ML estimates for known or invented materials (not simulated directly):

ML-r2SCAN+rVV10 with HSE06 band edges run on In₂O₃(01−12) (corundum structure) covered by Ga(010) finished: Φ_Bn = -0.4 eV